Properties predicted by machine learning for known or invented materials (not simulated directly).

Compound, Symmetry, Method, Estimated bandgap [eV]
Al3O2F5, Pnma, ML-HSE06, 7.88
Li2FeNi2BiO8, Imma, ML-HSE06, 1.35